ML estimates for known or invented materials:

## ZrO₂(001) (P4₂/nmc)/WSe₂(0001) (P6₃/mmc) interface
ML-r²SCAN+rVV10 with HSE06 band edges results
VBO (ZrO₂ − WSe₂): -3.68 eV

## YScO₃(100) (Pnma)/Ga₇Te₁₀(011̄2) (R32) interface
ML-r²SCAN+rVV10 with HSE06 band edges results
VBO (YScO₃ − Ga₇Te₁₀): -2.49 eV

## BaTiO₃(100) (P4mm)/MoTe₂(0001) (P6₃/mmc) interface
ML-r²SCAN+rVV10 with HSE06 band edges results
VBO (BaTiO₃ − MoTe₂): -1.71 eV

## Sr₃V₂O₈(0001) (R3̄m)/ZnO(112̄0) (P6₃mc) interface
ML-r²SCAN+rVV10 with HSE06 band edges results
VBO (Sr₃V₂O₈ − ZnO): -0.77 eV

## ZnSnP₂(100) (I4̄2d)/BaSe₃(001) (P4̄2₁m) interface
ML-r²SCAN+rVV10 with HSE06 band edges results
VBO (ZnSnP₂ − BaSe₃): 0.61 eV

## CaSnO₃(101̄4) (R3̄)/LaOBr(001) (P4/nmm) interface
ML-r²SCAN+rVV10 with HSE06 band edges results
VBO (CaSnO₃ − LaOBr): -0.25 eV

## RbLuS₂(0001) (R3̄m)/HfSe₂(0001) (P3̄m1) interface
ML-r²SCAN+rVV10 with HSE06 band edges results
VBO (RbLuS₂ − HfSe₂): 0.52 eV

## BAsO₄(100) (I4̄)/PdSe₂(001) (Pbca) interface
ML-r²SCAN+rVV10 with HSE06 band edges results
VBO (BAsO₄ − PdSe₂): -5.77 eV

## AuBr(001) (P4₂/ncm)/BaSnO₃(110) (Pm3̄m) interface, coincidence cell 2
ML-r²SCAN+rVV10 with HSE06 band edges results
VBO (AuBr − BaSnO₃): 1.73 eV

## NaTlO₂(101̄4) (R3̄m)/AlTaO₄(010) (Pbcn) interface
ML-r²SCAN+rVV10 with HSE06 band edges results
VBO (NaTlO₂ − AlTaO₄): -0.29 eV

## PdSe(001) (P4₂/mbc)/Si(111) (Fd3̄m) interface, coincidence cell 2
ML-r²SCAN+rVV10 with HSE06 band edges results
VBO (PdSe − Si): -0.13 eV

## CaO₂H₂(0001) (P3̄m1)/BaCu₂Se₂(101) (Pnma) interface, coincidence cell 2
ML-r²SCAN+rVV10 with HSE06 band edges results
VBO (CaO₂H₂ − BaCu₂Se₂): -3.27 eV

## BN(110) (F4̄3m)/Ba₂ZnN₂(001) (I4/mmm) interface
ML-r²SCAN+rVV10 with HSE06 band edges results
VBO (BN − Ba₂ZnN₂): -3.83 eV

## GeS(001) (Pnma)/GaAs(110) (F4̄3m) interface
ML-r²SCAN+rVV10 with HSE06 band edges results
VBO (GeS − GaAs): -0.28 eV

## MnTiO₃(101̄4) (R3̄)/FeSi(110) (P2₁3) interface
ML-r²SCAN+rVV10 with HSE06 band edges results
VBO (MnTiO₃ − FeSi): -1.66 eV

## Fm-3m Na2O(110) on Fm-3m PbSe(110)
ML-r²SCAN+rVV10 with HSE06 band edges results
VBO (Na₂O − PbSe): -1.96 eV

## InI(010) (Cmcm)/Ta₂O₅(100) (C2/c) interface
ML-r²SCAN+rVV10 with HSE06 band edges results
VBO (InI − Ta₂O₅): 4.07 eV

## HgCdTe₂(100) (P4̄m2) [zincblende (110)]/SrBiO₃(011) (P2₁/c) interface
ML-r²SCAN+rVV10 with HSE06 band edges results
VBO (HgCdTe₂ − SrBiO₃): 0.36 eV

## Cs₂HgO₂(001) (I4/mmm)/InVO₄(011) (Cmcm) interface
ML-r²SCAN+rVV10 with HSE06 band edges results
VBO (Cs₂HgO₂ − InVO₄): 3.55 eV

## ZnGeAs₂(110) (I4̄2d)/SnO₂(100) (P4₂/mnm) interface
ML-r²SCAN+rVV10 with HSE06 band edges results
VBO (ZnGeAs₂ − SnO₂): 3.15 eV

## WS₂(0001) (P6₃/mmc)/MgTe(112̄0) (P6₃mc) interface
ML-r²SCAN+rVV10 with HSE06 band edges results
VBO (WS₂ − MgTe): 0.44 eV

## P42/mnm TiO2(100) on Pbam Bi2Al4O9(010)
ML-r²SCAN+rVV10 with HSE06 band edges results
VBO (TiO₂ − Bi₂Al₄O₉): -0.84 eV

## Y₃TaO₇(100) (C222₁)/BeSiN₂(010) (Pna2₁) interface
ML-r²SCAN+rVV10 with HSE06 band edges results
VBO (Y₃TaO₇ − BeSiN₂): -0.29 eV

## Ca₂Pt₃O₈(0001) (R3̄m)/BaCO₃(001) (Pnma) interface
ML-r²SCAN+rVV10 with HSE06 band edges results
VBO (Ca₂Pt₃O₈ − BaCO₃): 1.47 eV